Surrogate-model predictions

formula	method	work of separation [J/m²]
CaO (100) (Fm-3m) on Bi4Ge3O12 (100) (I-43d)	ML-estimated r2SCAN+rVV10	0.74